Estimates for ideal, clean interfaces

{"formula": "P-3m1 Pr2O2Se(0001) on I4/mmm Ba2ZnN2(001)", "xc": "surrogate r²SCAN+rVV10", "W_sep [J m-2]": 0.8}